Surrogate-model predictions

Compound	Symmetry	Case	Method	Remark	Result
quartz (SiO2)	P3221	Cu at an interstitial site with the Na-on-Si substitution as its nearest neighbour	surrogate HSE06	-	binding energy (positive if they attract) (Na_Si(-2) + Cu_i(+1) → Na_Si–Cu_i(-1)) 3.64 eV
fluorite CeO2	-	Li_Ce-Zr_Ce complex	ML-predicted HSE06	-	binding energy (positive if they attract) (Li_Ce(-3) + Zr_Ce(0) → Li_Ce–Zr_Ce(-3)) 0.33 eV
MgO	Fm-3m	extra Ni atom between lattice sites with an interstitial Cr atom as its nearest neighbour	estimated HSE06	shallow levels aren't counted	+1/0 ionization level above the VBM 4.93 eV
monoclinic HfO2	-	Fe_Hf–V_Hf pair [-5]	surrogate r2SCAN	-	migration barrier 2.62 eV
beta-gallium(III) oxide	C2/m	complex of lithium incorporated on the gallium sublattice and an interstitial vanadium atom	surrogate HSE	shallow levels aren't counted	(+3/+2) charge transition level above the VBM 0.38 eV
α-Al2O3	-	nearest-neighbor pair of a W_Al substitution and a Sc atom occupying an Al site	ML-HSE06	shallow levels aren't counted	transition level below conduction band (-2/-3) 0.34 eV
3C-SiC	-	Mo interstitial with charge +2	ML-HSE06	-	migration barrier 2.7 eV
monoclinic ZrO2	-	W atom occupying a Zr site beside substitutional Cd on the Zr sublattice	ML-HSE06	-	energy gain upon Cd_Zr(-2) + W_Zr(+1) → Cd_Zr–W_Zr(-1) 0.65 eV
molybdenite (MoS2)	P63/mmc	1NN complex of Ba at a site normally held by Mo with the C_S substitutional defect	estimated HSE06	shallow levels aren't counted	transition level above valence band (-1/-2) 1.02 eV
rutile TiO2	P42/mnm	C_i-H_i complex	ML-estimated HSE06	shallow levels aren't counted	0/-1 level relative to the VBM 3.19 eV
Si-I	-	Ge on Si's site next to interstitial Be	ML-estimated HSE06	shallow levels aren't counted	+2/0 thermodynamic level below the CBM 0.65 eV
rutile SnO2	-	Si_Sn substitutional defect with the In-on-Sn substitution as its nearest neighbour	surrogate HSE06	shallow levels aren't counted	ε(+1/0) referenced to the valence band edge 0.4 eV
bixbyite In2O3	Ia-3	As occupying one O site in the first coordination shell of the Mn interstitial	estimated HSE06	-	binding energy for As_O(+3) + Mn_i(+3) → As_O–Mn_i(+6) -1.8 eV
Si3N4	P63/m	interstitially diffusing C, q = -2, β-phase	surrogate r2SCAN	-	activation energy for migration 1.02 eV
orthorhombic Si2N2O	-	C on the N sublattice paired with a single Te atom replacing O at nearest-neighbour distance	estimated HSE06	shallow levels aren't counted	transition level above valence band (-1/-3) 6.45 eV
rutile GeO2	-	Na on Ge's site next to Ta on Ge's site	estimated HSE06	-	energy gain upon Na_Ge(-2) + Ta_Ge(+1) → Na_Ge–Ta_Ge(-1) 1.3 eV
zinc-blende AlAs	-	Sn_Al-V_As complex	estimated HSE06	shallow levels aren't counted	0/-1 level relative to the VBM 1.7 eV
Ru	P63/mmc	Br_Ru + V_Ru complex, hcp	ML-estimated r2SCAN	-	migration barrier 1.84 eV
wurtzite GaN	-	La-on-Ga substitution next to the Be interstitial	ML-predicted HSE06	-	binding energy (positive if they attract) (Fermi level at mid-gap) 0.41 eV
diamond-cubic Ge	Fd-3m	H_Ge-In_Ge complex	ML-predicted HSE06	shallow levels aren't counted	distance of the -2/-3 level below the conduction band 0.56 eV
wurtzite ZnO	-	complex of Si in place of one Zn atom and Ti substituting for Zn	surrogate HSE06	shallow levels aren't counted	ε(+4/+3) − E_V 1.51 eV
cubic yttrium(III) oxide	-	Mn at an interstitial site paired with vanadium at an interstitial site	ML-predicted HSE06 hybrid DFT	-	binding energy (positive means attraction) for Mn$_{i}^{3+}$ + vanadium$_{i}^{3+}$ ⇌ (Mn$_{i}$-vanadium$_{i}$)$^{6+}$ -1.97 eV
zinc-blende GaAs	-	interstitial Ni immediately neighbouring Cd substituting for Ga	ML-estimated HSE06	-	binding energy in the neutral charge state 0.73 eV